Approximate values from a learned model for materials that may not exist (not calculations).

- CaPS (#62), F-on-S substitution (FS): ML-hybrid DFT (HSE06) (remark: further charges may be stable) charge-state transition level (1+/0) referenced to the VBM 1.11 eV
- Li8Nb7O24Ta (#146), F-on-O substitution (FO): ML-r²SCAN with HSE06 band edges (remark: further charges may be stable) charge-state transition level (1+/0) referenced to the VBM 4.31 eV
- sodium zinc phosphate (NaZnPO4) (#14), O interstitial (O_{i}): ML-hybrid DFT (HSE06) (remark: further charges may be stable) charge-state transition level (1+/0) referenced to the VBM 0.93 eV
- BBrO3Pb2 (#150), Se-on-Br substitution (SeBr): ML-hybrid DFT (HSE06) (remark: further charges may be stable) charge-state transition level (1+/0) referenced to the VBM 0.94 eV
- ScAl3Se6 (P-31c), interstitial Al: ML-hybrid DFT (HSE06) (remark: further charges may be stable) charge-state transition level (1+/0) referenced to the VBM 2.42 eV
- Al2Ge2O7 (#12), Co-on-Al substitution (CoAl): ML-r²SCAN with HSE06 band edges (remark: further charges may be stable) charge-state transition level (1+/0) referenced to the VBM 1.17 eV
- BeO4Zn3 (#31), Au-on-Zn substitution (AuZn): ML-r²SCAN with HSE06 band edges (remark: further charges may be stable) charge-state transition level (1+/0) referenced to the VBM 1.05 eV
- indium arsenide (InAs) (#216), In antisite on the As site (InAs): ML-r²SCAN with HSE06 band edges (remark: further charges may be stable) charge-state transition level (1+/0) referenced to the VBM 0.28 eV
- O8TeWZr (#5), vacancy on the W sublattice (VW): ML-hybrid DFT (HSE06) (remark: further charges may be stable) charge-state transition level (1+/0) referenced to the VBM 1.75 eV
- BaCs2Se2 (#141), Sr-on-Cs substitution (SrCs): ML-hybrid DFT (HSE06) (remark: further charges may be stable) charge-state transition level (1+/0) referenced to the VBM 2.87 eV
- tin(II) metaphosphate (SnP2O6) (#15), F-on-O substitution (FO): ML-hybrid DFT (HSE06) (remark: further charges may be stable) charge-state transition level (1+/0) referenced to the VBM 2.94 eV
- B6O18Sr7Zr (#148), vacancy on the B sublattice (VB): ML-hybrid DFT (HSE06) (remark: further charges may be stable) charge-state transition level (1+/0) referenced to the VBM 1.51 eV